Formula & Space group & System & Method & Remark & Result \\
\hline
LaVTe$_{2}$ & #194 & (11$\bar{2}$0) facet & ML-r2SCAN+rVV10 & - & work function 3.62 eV \\
C$_{11}$H$_{17}$N$_{5}$O & #2 & - & ML-DFT (r2SCAN) & - & electronic permittivity 2.72 \\
amorphous 77.3MgO-22.7Ta$_{2}$O$_{5}$ (mol%) & - & - & ML-r2SCAN+rVV10 & a learned potential made the glass & formation energy -3.02 eV/atom \\
amorphous CaSnO3 on GaSb & - & - & ML-r2SCAN with hybrid band edges & a learned potential made the glass; this method failed a lab check & electron barrier 0.35 eV \\
ordered W$_{0.5}$Mo$_{1.5}$N$_{3}$ & #182 & - & ML-DFT (r2SCAN) & - & plasma frequency 0.89 eV \\
BaCu$_{10}$O$_{6}$ & #21 & - & ML-r2SCAN+U & - & predicted band gap 1.24 eV \\
HfSi2 on GaAs(110) & - & - & ML-r2SCAN with HSE06 band edges & this method failed a lab check & electron barrier 0.61 eV \\
ordered Mg$_{0.2}$Zn$_{0.8}$Se$_{0.8}$S$_{0.2}$ & #44 & Cr-on-Mg substitution (Cr$_{Mg}$), in the growth regime where the defect forms most readily & ML-r2SCAN with HSE06 band edges & further charges may be stable & formation energy with Fermi level in mid gap 0.79 eV \\
Hf5CuSn2Sb3 & I4/mcm & (213) surface & ML-DFT (r2SCAN) & - & work function 4.21 eV \\
C$_{14}$H$_{12}$Cl$_{3}$N$_{5}$Pa & #15 & - & ML-r2SCAN+rVV10 & - & mean electron mass 15.1 electron masses \\
CoInAsTe & #31 & (010) facet & ML-r2SCAN+rVV10 & - & surface energy 0.52 J/m² \\
GeIr$_{2}$O$_{6}$ & #51 & - & ML-DFT (r2SCAN) & - & bulk modulus 275 GPa \\
aluminum oxide hydroxide & #62 & - & ML-DFT (r2SCAN) & - & hole mass 2.82 m_e \\
IrGa/InGaAs$_{2}$ (110) interface & - & - & ML-DFT (r2SCAN) & - & interface energy 0.72 J/m² \\
TiRe/AlN (10$\bar{1}$0) interface & - & - & ML-DFT (r2SCAN) & - & interface energy 2.29 J/m² \\
BaCo$_{2}$Si$_{2}$ & #139 & - & ML-DFT (r2SCAN) & - & resistivity at 300 K 19.7 μΩ cm \\